Surrogate-model predictions for materials that may not exist:

| Formula | Symmetry | Theory | αV/3 at room temperature (r2SCAN) [10⁻⁶/K] |
|---|---|---|---|
| Er3AlC | Pm-3m | ML-r²SCAN, quasi-harmonic to first order | 7.5 |